Predictions of a model fitted to DFT for known or invented materials (not calculations).

When Pd solute in Al at 400 K is calculated with ML-r2SCAN, the Gibbs free energy of grain boundary segregation is -0.40 eV.
We ran ML-HSE06 on Ga$_{5}$AgSe$_{4}$S$_{4}$ (No. 111) and found that its ion-clamped dielectric constant is 5.99.
We ran ML-HSE06 on PuCo2Cl4 (P-1) and found that its estimated band-gap energy is 1.50 eV.
When IrNi$_{2}$Sc$_{3}$ (No. 123) is calculated with ML-r2SCAN, the ΔE$_{f}$ is -0.69 eV atom⁻¹.
When the (201) BaSiAs$_{2}$O$_{8}$ surface (No. 12) is calculated with ML-r²SCAN+rVV10, the ionization potential is 7.60 eV.
We ran ML-HSE06 + spin-orbit coupling on the GaP$_{0.0625}$As$_{0.9375}$–Zn$_{0.75}$Cd$_{0.25}$S$_{0.375}$Se$_{0.625}$ heterointerface, coherently strained to (001)-oriented GaAs (remark: this method failed a lab check) and found that its E$_{v}$(GaAs$_{0.9375}$P$_{0.0625}$) - E$_{v}$(Zn$_{0.75}$Cd$_{0.25}$S$_{0.375}$Se$_{0.625}$) is 1.02 eV.
We ran ML-r²SCAN+rVV10 on amorphous Sn33Si32Zn18In17 oxide (remark: a learned potential made the glass) and found that its ΔE$_{f}$ is -2.13 eV atom⁻¹.
We ran ML-r2SCAN on Cr8CuPd3Rh12 (P63mc) and found that its bare plasma frequency ω$_{pl}$ is 2.89 eV.
When BiAg$_{3}$Yb$_{2}$O$_{6}$ (No. 12) is calculated with ML-r2SCAN (remark: without LO-TO splitting), the ω$_{max}$(Γ) is 581 cm⁻¹.
When CaAg$_{13}$AsPd$_{2}$Rh (No. 6) is calculated with ML-r2SCAN, the ΔE$_{f}$ is -0.09 eV atom⁻¹.
We ran ML-r²SCAN+rVV10 on F-43m CuCl(100) on P42/mnm SnO2(101), fit 2 (remark: this method failed a lab check) and found that its work of separation is 1.03 J/m2.
When Pt$_{2}$PdGa$_{2}$La$_{4}$Sr$_{3}$O$_{18}$ (No. 1) is calculated with ML-HSE06, the ion-clamped dielectric constant is 5.34.
When the point defect Si$_\text{As}$ in As$_{6}$SeS$_{12}$ (No. 148) is calculated with an ML model of the study of a defect (r²SCAN, against HSE06's band edges) (remark: further charges may be stable), the defect formation energy for a midgap Fermi level, minimized over the allowed atomic chemical potentials is 1.52 eV.
We ran ML-r²SCAN+rVV10 on BiHgTiK (No. 43) and found that its m$_{h}$* is 1.29 m0.
We ran ML-r2SCAN on the (11-22) BiSr$_{3}$N surface (No. 194) (from the bulk band edges) and found that its ionization potential is 2.71 eV.
When NbO$_{5}$N (No. 14) is calculated with ML-r2SCAN, the bulk modulus K is 31.3 GPa.
When the hexagonal Zn (0001)/hexagonal MoSe$_{2}$ (0001) interface is calculated with ML-r²SCAN+rVV10 with HSE06 band edges (remark: this method failed a lab check), the φ$_{Bn}$ is 0.44 eV.
We ran ML-r2SCAN on Mg solute in Mo at 650 K and found that its Gibbs free energy of grain boundary segregation is -0.51 eV.
When ordered Zr$_{0.25}$Ti$_{0.75}$C (No. 25) is calculated with ML-r2SCAN, the average linear thermal expansion coefficient at 300 K is 6.3 ppm/K.
We ran ML-r²SCAN+rVV10 on monolayer ZrSe3 on PtTe2 and found that its unrelaxed W$_{sep}$ is 0.40 J/m2.
We ran ML-r²SCAN+rVV10 on HgAg$_{3}$Ga$_{3}$CdTe$_{8}$ (No. 36) (at 300 K) and found that its lattice thermal conductivity κ$_{l}$ in the absence of isotopic disorder is 0.66 W/(m·K).
When the GaP$_{0.0625}$As$_{0.9375}$–AlAs heterointerface, coherently strained to (001)-oriented Al$_{0.8125}$Ga$_{0.1875}$As is calculated with ML-HSE06 + spin-orbit coupling (remark: this method failed a lab check), the E$_{c}$(AlAs) - E$_{c}$(GaAs$_{0.9375}$P$_{0.0625}$) is 0.08 eV.
We ran ML-r2SCAN on SrRuV2O8 (P-3) and found that its estimated band-gap energy is 0.34 eV.
We ran ML-r2SCAN on an isolated Ir solute atom in Ag (No. 194) and found that its solution energy E$_{sol}$ (elemental solute reference) is 1.54 eV.